Estimates, from a fitted model

For each compound: ML-estimated band gap energy [electron-volts]; ML-estimated compression modulus [GPa]; ML-estimated total thermal conductivity [W/(cm K)]; ML-estimated formation enthalpy [eV/atom]; ML-estimated volume per atom [Å³]
RbYW2O8, 4.26 107 0.028 -2.71 13.50
Pb0.85Mg0.15S, 1.21 46.9 0.0071 -0.64 25.2
Gd2FeMnO6, 1.25 169 0.027 -2.89 11.63
LuH2NO5, 4.61 55 0.016 -1.52 9.94
Zn2FeAgO4, 2.04 126 0.037 -1.43 12.54
K6MnV8B4O30, 1.95 51 0.018 -2.47 14.20
Al0.1In0.53Ga0.37As0.7P0.3, 1.30 69 0.041 -0.39 24.5
Ba3Tc2IrO9, 0.52 133 0.025 -2.27 13.70
CsGdMgO3, 5.48 75 0.018 -2.98 17.13
Ba2V3.8P0.2W3O18, 1.70 86 0.018 -2.60 13.08
MoCl2.4NBr0.6 (space group #2), 1.77 11.8 0.014 -0.68 25.0
In1.6Cu0.4Se2.8, 1.10 37.3 0.023 -0.59 26.8
Mg2SeS, 4.67 66 0.045 -1.64 19.43
Li2Ga2GeSe6, 2.61 32.9 0.020 -0.84 24.0
In0.96Al0.04As, 0.50 59 0.11 -0.30 27.7
O0.97S0.03, 3.48 6.9 0.019 0.07 14.61
Sn2SbS1.5Se0.5Br3, 1.86 21.3 0.0054 -0.59 29.6
DyAgS2, 2.45 63 0.010 -1.52 22.5
Tl0.77Ga0.9Ge0.23Se2, 1.95 27.0 0.0047 -0.59 27.1
In1.95Al0.05NaS3.5, 2.62 38.3 0.014 -0.95 23.3
DyAlS3, 3.03 77 0.014 -1.84 20.5
CsAuN4O12, 2.95 13.9 0.013 -0.43 14.97
SrAs2SeO7, 4.11 53 0.020 -1.75 14.71
Pb0.9In0.1Se, 0.35 50 0.009 -0.50 28.5
KCu3Se2, 1.20 39.9 0.0076 -0.54 20.1
Ta2Mn4Ni0.15O8.85, 3.45 154 0.030 -2.55 11.66
In2B0.5Tb0.5N3O12, 4.22 38.0 0.018 -1.07 13.46
NaMg0.9Zr0.1H3, 3.85 36.0 0.037 -0.29 11.24
Zr2CdZn3Te6, 0.59 34.3 0.010 -0.72 27.7
BaLi2SiS4, 4.22 44.6 0.019 -1.64 21.6
LaV3Pb3O12, 2.75 65 0.013 -2.29 14.92
Br0.2Cl0.8, 2.77 6.9 0.011 -0.13 28.6